Estimates, from a fitted model

# ML-estimated band gap [eV]; ML-estimated θ_D [K]
K$_{3}$SF, 3.85, 300
Ga$_{0.27}$Fe$_{1.73}$O$_{3}$, 2.23, 579
Tb3Si2S8Br, 2.89, 277
SrTi$_{0.98}$Zr$_{0.02}$O$_{3}$, 3.21, 514
Re$_{0.94}$Bi$_{0.06}$OSe, 0.85, 278
Be$_{0.3}$Cu$_{0.7}$O, 1.48, 435
Gd3.8Sc0.2S6, 2.34, 288
K$_{3}$WBrO$_{4}$, 4.90, 211